Estimates for ideal, clean interfaces

compound	functional	work of separation [J/m^2]
Pnma TiB(101) on P63/mmc La(0001)	ML-r²SCAN+rVV10	2.86